* rhombohedral Sc4PtPd2Al in R-3m, #166, neutral Pd monovacancy, Pd-rich: ML-r²SCAN formation energy 2.0 eV
* Sc2BP3O12 in P63/m, neutral O vacancy, O-rich: ML-r²SCAN formation energy 4.8 eV
* ZnPd2 in Fd-3m, neutral Pd vacancy, Pd-rich: ML-r²SCAN formation energy 1.1 eV
* orthorhombic YIrGa2 in Immm, #71, neutral Ga monovacancy, Ga-rich: ML-r²SCAN formation energy 1.9 eV
* cubic Zr3In in Pm-3n, #223, neutral Zr monovacancy, Zr-rich: ML-r²SCAN formation energy 2.2 eV
* GaMo4Se8 in R3m, neutral Se vacancy, Se-rich: ML-r²SCAN formation energy 3.2 eV
* pyrope (Mg3Al2Si3O12), neutral O monovacancy, O-rich: ML-r²SCAN+U formation energy 6.5 eV
* BaCaSn2O6 in Pmn21, neutral Ca vacancy, Ca-rich: ML-r²SCAN formation energy 10.2 eV